Na2TaBi2HO9 (C2221, orthorhombic) by ML-DFT (r2SCAN) => largest longitudinal g 10 mV m/N
BaMgZnNi3As4 (P-4m2, tetragonal) by ML-DFT (r2SCAN) => mean sound speed 2.75 km/s
Mn2Nb3B6Ru (Cmm2, orthorhombic) by ML-DFT (r2SCAN) => zero point energy 73.3 meV/atom
K2PuBr6 (P-31m, trigonal) by ML-r²SCAN+rVV10 shifted to the HSE06 gap => refractive index at 589 nm (across c) 1.91